Estimates for ideal, clean interfaces

estimated r2SCAN+rVV10 run on yttrium diboride (10-10) (P6/mmm) on tin(100) (I4₁/amd) finished: interfacial work of separation = 2.28 J m⁻²
estimated r2SCAN+rVV10 run on iridium(111) (Fm-3m) on dysprosium dihydride (111) (Fm-3m) finished: interfacial work of separation = 3.73 J m⁻²
estimated r2SCAN+rVV10 run on ThRh₃(110) (Pm-3m) on cadmium sulfide (100) (F-43m) (remark: this method failed a lab check: work of separation) finished: interfacial work of separation = 2.22 J m⁻²
estimated r2SCAN+rVV10 run on niobium(100) (Im-3m) on CaCd₂As₂(10-11) (P-3m1) (remark: this method failed a lab check: work of separation) finished: interfacial work of separation = 2.25 J m⁻²
estimated r2SCAN+rVV10 run on platinum(100) (Fm-3m) on barium selenide (100) (Fm-3m) (remark: this method failed a lab check: work of separation) finished: interfacial work of separation = 1.52 J m⁻²
estimated r2SCAN+rVV10 run on ytterbium disilicide (10-11) (P6/mmm) on hafnium(10-11) (P6₃/mmc) finished: interfacial work of separation = 2.91 J m⁻²
estimated r2SCAN+rVV10 run on scandium monosulfide (100) (Fm-3m) on FeNi₃(111) (Pm-3m) finished: interfacial work of separation = 2.35 J m⁻²
estimated r2SCAN+rVV10 run on barium triselenide (001) (P-42₁m) on magnesium sulfide (100) (Fm-3m) finished: interfacial work of separation = 0.26 J m⁻²
estimated r2SCAN+rVV10 run on molybdenum(100) (Im-3m) on manganese telluride (10-10) (P6₃/mmc) (remark: this method failed a lab check: work of separation) finished: interfacial work of separation = 2.09 J m⁻²
estimated r2SCAN+rVV10 run on P-3m1 Cs2PtC2(11-20) on Pcca BiGaO3(010) finished: interfacial work of separation = 0.83 J m⁻²
estimated r2SCAN+rVV10 run on I4/mcm TiSb2(101) on Cmm2 V2MoO8(010) (remark: this method failed a lab check: work of separation) finished: interfacial work of separation = 1.84 J m⁻²
estimated r2SCAN+rVV10 run on lanthanum tristannide (100) (Pm-3m) on molybdenum phosphide (10-10) (P-6m2) finished: interfacial work of separation = 2.03 J m⁻²
estimated r2SCAN+rVV10 run on P-6m2 WN(10-10) on Pm-3m CoGa(111) finished: interfacial work of separation = 3.14 J m⁻²
estimated r2SCAN+rVV10 run on P6222 NbGe2(10-10) on P4/mmm TaRu(111) finished: interfacial work of separation = 4.04 J m⁻²
estimated r2SCAN+rVV10 run on P63/mcm Zr5Ge3(10-10) on Immm Na2PtO2(001) (remark: this method failed a lab check: work of separation) finished: interfacial work of separation = 2.12 J m⁻²
estimated r2SCAN+rVV10 run on Ti₃AlC(100) (Pm-3m) on GaO₂H(100) (Pnma) (remark: this method failed a lab check: work of separation) finished: interfacial work of separation = 1.44 J m⁻²
estimated r2SCAN+rVV10 run on Co₂MnSi(111) (Fm-3m) on strontium molybdate (112) (I4₁/a) (remark: this method failed a lab check: work of separation) finished: interfacial work of separation = 1.39 J m⁻²
estimated r2SCAN+rVV10 run on scandium monogermanide (001) (Cmcm) on TmMg(100) (Pm-3m) finished: interfacial work of separation = 2.35 J m⁻²
estimated r2SCAN+rVV10 run on dititanium carbide (111) (Fd-3m) on RbTmO₂(0001) (R-3m) (remark: this method failed a lab check: work of separation) finished: interfacial work of separation = 0.51 J m⁻²
estimated r2SCAN+rVV10 run on P42/nmc HfO2(101) on P63mc CdSe(10-10) finished: interfacial work of separation = 0.51 J m⁻²
estimated r2SCAN+rVV10 run on YPd₃(100) (Pm-3m) on tantalum digermanide (10-10) (P6₂22) finished: interfacial work of separation = 3.26 J m⁻²
estimated r2SCAN+rVV10 run on tantalum trisulfide (10-2) (P2₁/m) on ScAlN₂(010) (Pmc2₁) [wurtzite (10-10)] (remark: this method failed a lab check: work of separation) finished: interfacial work of separation = 1.3 J m⁻²
estimated r2SCAN+rVV10 run on Hf₂N₂S(0001) (P-3m1) on aluminum antimonide (110) (F-43m) finished: interfacial work of separation = 0.62 J m⁻²
estimated r2SCAN+rVV10 run on Ni₃Sn₄(100) (C2/m) on calcium iodide (0001) (P-3m1) (remark: this method failed a lab check: work of separation) finished: interfacial work of separation = 0.51 J m⁻²
estimated r2SCAN+rVV10 run on dizirconium silicide (001) (I4/mcm) on platinum dioxide (110) (Pnnm) (remark: this method failed a lab check: work of separation) finished: interfacial work of separation = 6.64 J m⁻²
estimated r2SCAN+rVV10 run on hafnium pentatelluride (021) (Cmcm) on Ag₃Sn(100) (Pmmn) finished: interfacial work of separation = 0.66 J m⁻²
estimated r2SCAN+rVV10 run on Ta₂GaC(0001) (P6₃/mmc) on platinum silicide (100) (Pnma) finished: interfacial work of separation = 4.36 J m⁻²
estimated r2SCAN+rVV10 run on titanium aluminide (101) (P4/mmm) on nickel arsenide (10-10) (P6₃/mmc) finished: interfacial work of separation = 2.72 J m⁻²
estimated r2SCAN+rVV10 run on mercuric fluoride (110) (Fm-3m) on cobalt(II) fluoride (110) (P4₂/mnm) finished: interfacial work of separation = 0.78 J m⁻²
estimated r2SCAN+rVV10 run on potassium iodide (100) (Fm-3m) on barium titanate (100) (Amm2) finished: interfacial work of separation = 0.42 J m⁻²
estimated r2SCAN+rVV10 run on titanium trisulfide (001) (P2₁/m) on arsenic triselenide (010) (P2₁/c) finished: interfacial work of separation = 0.27 J m⁻²
estimated r2SCAN+rVV10 run on P63/mmc VP(10-10) on Pm-3m Pd3Sn(110) finished: interfacial work of separation = 2.91 J m⁻²